A machine-learned model estimated all of the following values to approximate the stated functional; they are not calculations or measurements. Some random noise has been added.

The ML-estimated HSE06 result for the binding energy (positive if they attract) (between neutral defects) of F on O's site next to interstitial W in alpha-SnO (P4/nmm) is -0.64 eV.
System: Ca on C's site next to Cu on C's site in C (Fd-3m); functional: ML-estimated HSE06; binding energy (positive if they attract) (between neutral defects): 2.9 eV.
At the ML-estimated HSE06 level, the binding energy (positive if they attract) (between neutral defects) for the (Va(Al)–B(i)) defect complex in rhombohedral lanthanum aluminate is about 9.0 eV.
ML-estimated HSE06 binding energy (positive if they attract) (between neutral defects) for a complex of platinum at an interstitial site and silver at an interstitial site in zincblende ZnS: 1.5 eV.
If ML-estimated HSE06 is used for a defect pair of Mo in an interstitial position and a substitutional Bi impurity at the Ce site in ceria (CeO₂) (Fm-3m, #225), the resulting E_bind (neutral defects, energy cost of separating the pair) is about 1.0 eV.
Evaluating the binding energy (positive if they attract) (between neutral defects) for interstitial Cr complexed with interstitial N (Cr<sub>i</sub>–N<sub>i</sub>) in CuAu-I ordered In<sub>0.5</sub>Ga<sub>0.5</sub>As (P-4m2, ordered alloy) with ML-estimated HSE06 gives 3.5 eV.
The E_b for neutral defects (isolated defects minus complex) that ML-estimated HSE06 assigns to the Br(N)–Ag(i) complex in h-boron nitride (P63/mmc, no. 194) is 2.11 eV.
